Surrogate-model predictions

P4mm PbTiO<sub>3</sub>(100) covered by Pnma CoB(110)
functional: ML-estimated r2SCAN+rVV10
remark: this method failed a lab check: work of separation
W<sub>sep</sub>: 1.9 J m⁻²

Fm-3m BaO(100) covered by P6<sub>3</sub>/mmc CuScO<sub>2</sub>(11-20)
functional: ML-estimated r2SCAN+rVV10
W<sub>sep</sub>: 1.5 J m⁻²

Ibam V6Si5(011) on P4/mmm NbIr(100)
functional: ML-estimated r2SCAN+rVV10
W<sub>sep</sub>: 4.6 J m⁻²

Fm-3m LaS(100) covered by Fd-3m MgCu<sub>2</sub>(110)
functional: ML-estimated r2SCAN+rVV10
W<sub>sep</sub>: 1.7 J m⁻²

P4/nmm LiOH(001) covered by Pm-3m Ca<sub>3</sub>BiN(100)
functional: ML-estimated r2SCAN+rVV10
W<sub>sep</sub>: 1.1 J m⁻²

Pnma Sn<sub>2</sub>S<sub>3</sub>(101) covered by Cmcm YGe<sub>3</sub>(010)
functional: ML-estimated r2SCAN+rVV10
remark: this method failed a lab check: work of separation
W<sub>sep</sub>: 1.5 J m⁻²

Pnma SrZrO<sub>3</sub>(010) covered by P2<sub>1</sub>/c NdS<sub>2</sub>(100)
functional: ML-estimated r2SCAN+rVV10
W<sub>sep</sub>: 1.4 J m⁻²

R-3m Ba<sub>3</sub>P<sub>2</sub>O<sub>8</sub>(0001) covered by P4/nmm NdOCl(001)
functional: ML-estimated r2SCAN+rVV10
W<sub>sep</sub>: 0.3 J m⁻²

P4/nmm LaCuOSe(101) covered by Fm-3m YP(100)
functional: ML-estimated r2SCAN+rVV10
remark: this method failed a lab check: work of separation
W<sub>sep</sub>: 1.2 J m⁻²

I4/mmm CaO<sub>2</sub>(001) covered by Fm-3m CeO<sub>2</sub>(111)
functional: ML-estimated r2SCAN+rVV10
W<sub>sep</sub>: 0.8 J m⁻²

Pm-3m TlBr(100) on R-3 BiI3(01-12)
functional: ML-estimated r2SCAN+rVV10
W<sub>sep</sub>: 0.2 J m⁻²

I4/mmm Ca<sub>4</sub>Sb<sub>2</sub>O(001) covered by P-3m1 La<sub>2</sub>O<sub>3</sub>(0001)
functional: ML-estimated r2SCAN+rVV10
W<sub>sep</sub>: 0.8 J m⁻²

Fd-3m PrPt<sub>2</sub>(111) covered by Pm-3m TmIn<sub>3</sub>(111)
functional: ML-estimated r2SCAN+rVV10
W<sub>sep</sub>: 2.6 J m⁻²

Pm-3m CsBr(100) covered by I4/mmm NbPd<sub>3</sub>(001)
functional: ML-estimated r2SCAN+rVV10
remark: this method failed a lab check: work of separation
W<sub>sep</sub>: 0.6 J m⁻²

F-43m BeS(100) covered by Fm-3m Ca(111)
functional: ML-estimated r2SCAN+rVV10
remark: this method failed a lab check: work of separation
W<sub>sep</sub>: 1.4 J m⁻²

Au(111) on BaO-terminated BaTiO<sub>3</sub>(001) (cubic perovskite type)
functional: ML-estimated r2SCAN+rVV10
remark: this method failed a lab check: a work of adhesion's change between two substrates
W<sub>sep</sub>: 0.8 J m⁻²

P6/mmm NbAu2(10-10) on P-3m1 CaO2H2(0001)
functional: ML-estimated r2SCAN+rVV10
remark: this method failed a lab check: work of separation
W<sub>sep</sub>: 1.6 J m⁻²

P2<sub>1</sub>3 CoSi(100) covered by P6<sub>3</sub>/mmc Ti<sub>3</sub>AlC<sub>2</sub>(0001)
functional: ML-estimated r2SCAN+rVV10
W<sub>sep</sub>: 4.5 J m⁻²

P6<sub>3</sub>/mmc SrCuAs(10-10) covered by Pm-3m TlCl(100)
functional: ML-estimated r2SCAN+rVV10
W<sub>sep</sub>: 0.5 J m⁻²

P4/mmm Sr2Nb5O9(001) on P42/nmc HfO2(001)
functional: ML-estimated r2SCAN+rVV10
remark: this method failed a lab check: work of separation
W<sub>sep</sub>: 1.5 J m⁻²

R-3m Sb<sub>2</sub>Te<sub>3</sub>(0001) covered by P6<sub>3</sub>/mmc AuSn(10-10)
functional: ML-estimated r2SCAN+rVV10
remark: this method failed a lab check: work of separation
W<sub>sep</sub>: 0.4 J m⁻²

Fm-3m HoTe(100) covered by I4/mmm SrGa<sub>4</sub>(112)
functional: ML-estimated r2SCAN+rVV10
W<sub>sep</sub>: 1.3 J m⁻²

Pm-3m TaIr<sub>3</sub>(110) covered by P4/nmm TaMoN(001)
functional: ML-estimated r2SCAN+rVV10
W<sub>sep</sub>: 3 J m⁻²

R-3m CuInO<sub>2</sub>(11-20) covered by P6<sub>3</sub>/m Nb<sub>3</sub>S<sub>4</sub>(10-10)
functional: ML-estimated r2SCAN+rVV10
remark: this method failed a lab check: work of separation
W<sub>sep</sub>: 1.6 J m⁻²

P6/mmm MgB2(10-10) on Pm-3m LaCd(111)
functional: ML-estimated r2SCAN+rVV10
W<sub>sep</sub>: 3 J m⁻²

P6<sub>3</sub>mc MoN(11-20) covered by I4/mcm Ta<sub>2</sub>Ni(211)
functional: ML-estimated r2SCAN+rVV10
W<sub>sep</sub>: 4.8 J m⁻²

I4/mmm Pa(110) on P4/mmm CoPt(100)
functional: ML-estimated r2SCAN+rVV10
W<sub>sep</sub>: 6.1 J m⁻²

P213 RuSi(100) on Immm Na2PtO2(001)
functional: ML-estimated r2SCAN+rVV10
W<sub>sep</sub>: 1.1 J m⁻²

R-3m GeSb<sub>2</sub>Te<sub>4</sub>(0001) covered by Cmce Ga(001)
functional: ML-estimated r2SCAN+rVV10
remark: this method failed a lab check: work of separation
W<sub>sep</sub>: 0.6 J m⁻²

P-4m2 AlGaAs<sub>2</sub>(100) [zincblende (110)] covered by Pm-3m ScAl<sub>3</sub>(111)
functional: ML-estimated r2SCAN+rVV10
remark: this method failed a lab check: work of separation
W<sub>sep</sub>: 1.5 J m⁻²

Pnma CuSbS<sub>2</sub>(001) covered by Pnnm Bi<sub>2</sub>O<sub>2</sub>S(110)
functional: ML-estimated r2SCAN+rVV10
W<sub>sep</sub>: 0.5 J m⁻²

Pnma PtGe(011) covered by P4/mmm MnAl(001)
functional: ML-estimated r2SCAN+rVV10
W<sub>sep</sub>: 2.8 J m⁻²